Learned estimates of DFT results for materials that may not exist (not first-principles results)

formula, space group, case, method, remark, transition level above valence band (+1/0) [eV]
ScPdSb, F-43m, Te on Sb's site, ML-DD-RSH-CAM, further charges may be stable, 0.33
rhombohedral Co2Ge3S3, No. 148, F_S center, ML-r2SCAN with HSE06 band edges, further charges may be stable, 0.88
cubic barium zirconium titanium oxide Ba2ZrTiO6, No. 225, N_O center, ML-HSE06, further charges may be stable, 1.51
Sn4Se9, Pca21, Br on Se's site, ML-HSE06, further charges may be stable, 1.15
tetragonal Cd2OSe, No. 115, O_Cd center, ML-r2SCAN+rVV10 with HSE06 band edges, further charges may be stable, 0.48
MgCO3, R-3c, interstitial H, ML-HSE06, further charges may be stable, 4.16
monoclinic S5SeSr6, No. 12, Sm_Sr center, ML-r2SCAN+rVV10 with HSE06 band edges, further charges may be stable; 4f levels left out, 3.27
orthorhombic Sr-Al-Bi compound Sr3AlBi3, No. 64, Ir_Al center, ML-HSE06, further charges may be stable, 0.13
monoclinic calcium ruthenium oxide Ca2Ru2O7, No. 4, v_O center, ML-HSE06, further charges may be stable, 1.53
rhombohedral Ga3O7P, No. 160, N_O center, ML-r2SCAN with HSE06 band edges, further charges may be stable, 1.22
monoclinic CdCu2SeSnTe3, No. 8, Co_Cu center, ML-HSE06, further charges may be stable, 0.43
monoclinic Ca6K2O15Si4, No. 13, B_O center, ML-r2SCAN with HSE06 band edges, further charges may be stable, 2.48
AuCuHgGeS4, P-1, Tm on Hg's site, ML-r2SCAN with HSE06 band edges, further charges may be stable; 4f levels left out, 1.46
tetragonal yttrium orthovanadate, No. 141, Zr_Y center, ML-r2SCAN with HSE06 band edges, further charges may be stable, 3.68
Hf3CO8, P2, N on O's site, ML-r2SCAN with HSE06 band edges, further charges may be stable, 1.43
trigonal AlGeP8Sc3Sn3, No. 149, v_Sc center, ML-HSE06, further charges may be stable, 0.25
Mg2Cd2Te3Se, C2, In on Cd's site, ML-DD-RSH-CAM, further charges may be stable, 2.53
cubic silicon carbide, No. 216, Nb_Si center, ML-HSE06, further charges may be stable, 1.80
rhombohedral indium borate, No. 167, Ge_B center, ML-HSE06, further charges may be stable, 4.08
tetragonal SeTeZn2, No. 122, Sn_Zn center, ML-HSE06, further charges may be stable, 1.29
monoclinic titanium tin oxide TiSnO3, No. 11, Cl_O center, ML-r2SCAN+rVV10 with HSE06 band edges, further charges may be stable, 2.02
monoclinic silver gold oxide AgAuO2, No. 14, In_Ag center, ML-HSE06, further charges may be stable, 1.28
half-Heusler DyPtSb, -, Se_Sb center, ML-r2SCAN with HSE06 band edges, further charges may be stable; 4f levels left out, 0.74
Ag2ZnSiSe4, I-4, Y on Zn's site, ML-HSE06, further charges may be stable, 1.93